A fitted model's guesses for known or invented materials (not simulated directly).

- LiSb13O33(0 0 1) in C2/m, no. 12, from the bulk band edges: ML-HSE IP 8.84 eV
- YBi2O4I(1 0 2) in P4/mmm, no. 123: ML-r²SCAN+rVV10 IP 5.55 eV